Estimates from a network trained on simulations

When an amorphous SiO2/HfO2 stack with an oxide layer whose cations are 75% tin and 25% germanium is calculated with ML-r2SCAN meta-GGA (remark: a learned potential made the glass; this method failed a lab check; the HfO2 is largely crystalline), the ΔV_T is -0.036 V.
We ran ML-r2SCAN meta-GGA on an amorphous SiO2/HfO2 stack with an oxide layer whose cations are 50% calcium and 50% tungsten (remark: a learned potential made the glass; this method failed a lab check; the HfO2 is largely crystalline) and found that its ΔV_T is -0.493 V.